| Crystal | Space group | Case | Method | Remark | Result |
|---|---|---|---|---|---|
| AuSeTe | Pmn21 | - | ML-r²SCAN+D4 | - | formation energy from the elements -0.03 eV per atom |
| 4H-SiC (0001) covered by Hf₃Si₂ | - | - | ML-r2SCAN | - | interface energy per unit area 1.83 J/m^2 |
| Ga(010) on MgF2(101) (rutile structure) | - | - | ML-r²SCAN+rVV10 | this method failed a lab check | interfacial work of separation 0.37 J/m^2 |
| Os (0001) in contact with NaCl (001) (rock salt type) | - | - | ML-r²SCAN+rVV10 with HSE06 band edges | - | φ_Bn 3.31 eV |
| strontium difluoride (SrF₂) | Fm3̄m | neutral vacancy on the strontium sublattice, μ_Sr at the Sr-rich limit | ML-r2SCAN | - | defect formation energy 15.15 eV |
| SrHgNiO₄ | I4mm | - | ML-r2SCAN | - | estimated E_g 0.00 eV |
| Mg3Ga7Te2F23 | P21/m | (10-1) surface | ML-r²SCAN+rVV10 | - | specific surface energy 0.51 J/m^2 |
| Mg4Cu7Si6 | Im-3m | - | ML-r2SCAN | - | plasma frequency 4.56 eV |
| Sc2Se2O | P-1 | (10-1) surface | ML-r²SCAN+rVV10 | - | ionization energy 5.83 eV |
| Na2VO(P2O7) | P21/c | (100) surface | ML-r²SCAN+U | - | ionization energy 6.22 eV |
| KF₄·3H₂O | P2₁/c | - | ML-r²SCAN+rVV10 | - | effective mass of holes 27.6 m_e |
| W7MoSe16 | P-6m2 | N on Se's site, in the growth that favours it most | ML-r²SCAN+rVV10 with HSE06 band edges | further charges may be stable | E_form (E_F at midgap) 1.04 eV |
| Pb₂TiSnO₆ | P4mm | - | ML-r2SCAN | - | bulk modulus B 118 GPa |
| sodium pentafluoroorthotellurate (NaTeOF₅) | P1 | - | ML-r2SCAN | - | ε_inf 2.01 |
| WLa on amorphous HfO2 | - | - | ML-r2SCAN | a learned potential made the glass; this method failed a lab check | effective work function (EWF) 3.28 eV |
| Ti₅Pt₃O | P6₃/mcm | - | ML-r2SCAN | - | bulk modulus B 196 GPa |